Read every value below as a machine-learned estimate of what the stated method would give, not as a calculation or measurement. Some random noise has been added.

For vanadium on Si's site next to interstitial Li in diamond cubic Si (Fd-3m), the binding energy of the complex for neutral pair from neutral constituents (> 0 is attractive) at the estimated DFT-HSE06 level of theory is 1.03 eV.
With exchange and correlation described by estimated DFT-HSE06, the association energy for neutral pair from neutral constituents (positive = bound) for F on O's site next to interstitial Mo in ceria (CeO2) (Fm-3m) is about 0.2 eV.
Question: For F on O's site next to interstitial Pd in rutile GeO2 (P42/mnm), what is the binding energy (positive if they attract) (between neutral defects) in estimated DFT-HSE06? Answer: 0.38 eV.
The E_bind (neutral pair from neutral constituents, positive = bound) that estimated DFT-HSE06 assigns to Ti on Si's site next to interstitial Nb in diamond cubic Si (Fd-3m) is 1.53 eV.
In this work, the work of separation for the Cu(001)/NbC(110) (rock salt type) junction incorporating fluorine at a coverage of 0.83 ML (remark: this method has passed no lab check, and failed one on pairs that react) at the estimated r²SCAN+rVV10 level is about 1.3 J/m².
The work of separation (relaxed separated slabs minus the joined interface, per unit area, with the impurity on its preferred side) that estimated DFT-r2SCAN assigns to a layer of TiN(001) on a substrate of Ta3N5(110) (pseudobrookite type) with sulfur at 8.9 atoms per nm² sandwiched between them (remark: not checked against measurements) is about 0.32 J/m².
What does estimated r²SCAN+rVV10 give for the work of adhesion (energy per area to part the interface into relaxed surfaces, leaving the impurity where the energy is lower) of the Rh(001)/ZrSiO4(101) (zircon type) boundary decorated with 1.3e15 titanium atoms per square centimetre (remark: this method failed a lab check: a work of adhesion's change between two substrates)? 2.57 J/m².
Estimated DFT-r2SCAN dopant segregation energy for tellurium on the Ge sublattice at the NiSi (MnP type)/Ge(111) interface (remark: an idealized interface): -2.4 eV.
The segregation energy (best interface site versus semiconductor bulk, negative values favour pile-up) obtained with estimated DFT-r2SCAN for the a-SiO1.22N0.52/Si(001) interface with an interstitial manganese atom (remark: an idealized interface; a learned potential made the glass) is about 0.4 eV.
Note that the estimated DFT-r2SCAN work of separation for a film of Ru(0001) on C-terminated W2C(110) (ζ-Fe2N type) with aluminum at 2.5 atoms per nm² at the interface (remark: not checked against measurements) is about 3.3 J/m².
Evaluating the separation energy per unit area (after relaxation, impurity kept on the side that minimizes the energy) for AgMg(110) in contact with W2B(101) (CuAl2 type) across an interface containing 11.5 atoms of oxygen per square nanometre (remark: this method has passed no lab check, and failed one on pairs that react) with estimated r²SCAN+rVV10 gives about 2.92 J/m².
For the complex formed by a W self-interstitial and an interstitial Ni atom in 2H-WSe2, we find the estimated DFT-HSE06 binding energy (positive if they attract) (between neutral defects) to be 0.2 eV.
Based on estimated DFT-r2SCAN, the work of separation for TiN(001) (rock salt type) covered first with 5.6 oxygen atoms per square nanometre and then with Ta(110) (remark: not checked against measurements) is estimated at about 1.1 J/m².
Going by estimated DFT-r2SCAN, the interfacial segregation energy (energy at the preferred interface site, taking the semiconductor interior as zero) for the Al_i defect at the interface of Pt on Ge(110) (remark: an idealized interface) should be about -4.1 eV.
The E_bind (neutral defects, positive means attraction) for a Ru–Br defect pair (Ru_i–Br_Ge) in zinc blende GeSi (ordered mixed crystal), according to estimated DFT-HSE06, is 2.4 eV.
The estimated DFT-r2SCAN number for the relaxed separation work (lower of the values for leaving the impurity on the film or on the substrate) of a film of Cu(111) on RuO2(100) (rutile type) with 0.20 ML of manganese at the interface (remark: not checked against measurements) is 1.49 J/m².
